Machine-learning estimates, not calculations

Compound & Theory & Remark & Separation work [J/m²] \\
\hline
A15 Nb3Au (100)/cubic LaZn (110) stack & ML-estimated r²SCAN+rVV10 & - & 2.77 \\
cubic MgAu (100)/rhombohedral KErTe2 (0001) stack & ML-estimated r²SCAN+rVV10 & this method failed a lab check: work of separation & 0.33 \\
orthorhombic YGe3 (010)/hexagonal BeO (10-10) stack & ML-estimated r²SCAN+rVV10 & this method failed a lab check: work of separation & 1.07 \\
tetragonal WB (001)/CrB-type TaB (111) stack & ML-estimated r²SCAN+rVV10 & - & 4.9 \\
trigonal Sc2C (10-10)/trigonal Co2AlSi2 (0001) stack & ML-estimated r²SCAN+rVV10 & - & 2.98 \\